At the ML model of the study of adsorption in HSE06+D4 (starting from r2SCAN's structures) level, the tetragonal Ti5As4 (110) surface in I4/m shows an E_ads(H) from HSE06+D4 of -0.11 eV.
At the ML-DFT-r2SCAN level, tetragonal Ho2Cu2In in P4/mbm shows a G-modulus of 34.9 GPa.
According to ML-r2SCAN with HSE06's shift, Te0.31Hf0.26Zr0.23Al0.2OxNy glass (N/(N+O) = 0.06) (remark: a learned potential made the glass; this method failed a lab check) has an estimated Tauc band gap of 3.84 eV.
At the ML-r2SCAN+rVV10 with HSE06 band edges level, P-6m2 NbN(10-10) on F-43m SiGe(110) (remark: this method failed a lab check) shows a Schottky barrier to the conduction band of 0.44 eV.
At the ML-r2SCAN+rVV10 level, Hg3CeSe2Cl6 in C2/m shows an electron band mass of 42 m_e.
According to ML-DFT-r2SCAN, triclinic Sc17Ir6MoO36 in P1 has a hole effective mass of 19.0 m_e.
According to ML-r2SCAN+rVV10, the LaAgAs2Se6 bilayer (remark: this method failed a lab check) has a work of separation W_sep of 0.294 J/m^2.
According to ML-DFT-r2SCAN, SrP2O6 in C2/m has a static dielectric constant κ of 6.55.
At the ML-DFT-r2SCAN level, tetragonal ordered Mg0.5Hg0.5Te in P-4m2 shows an average lattice thermal conductivity κ_L at room temperature without isotope scattering (Boltzmann transport equation, r2SCAN) of 1.34 W/(m K).
According to ML-DFT-r2SCAN, a dilute S solute in Sn in I41/amd has a solution energy relative to the elemental solute of 0.02 eV.
According to ML-r2SCAN+rVV10, monoclinic Ge2SiO4 in P2_1/c (remark: without LO-TO splitting) has a highest Γ-point phonon frequency of 1028 cm-1.
According to ML-r2SCAN+rVV10 with HSE06 band edges, Pd(111) on SiC(10−10) (4H structure) has a Schottky barrier to the conduction band of 1.90 eV.
At the ML model of the study of adsorption in HSE06 (starting from r2SCAN's structures) level, the monoclinic Li9Co20N30 (010) surface in C2/m shows an E_ads(Cl) from HSE06 of -0.86 eV.
According to ML-r2SCAN+rVV10 with HSE06 band edges, Rh(001) deposited on C(110) (diamond structure) has a Schottky barrier to the conduction band of 4.10 eV.
At the ML-r2SCAN+rVV10 level, a hexagonal WN(0001)/cubic InP(110) junction (remark: this method failed a lab check) shows a W_sep of 3.19 J/m^2.
According to ML-r2SCAN+U, orthorhombic Mg2MnO4 in Cmmm has an estimated bandgap of 2.87 eV.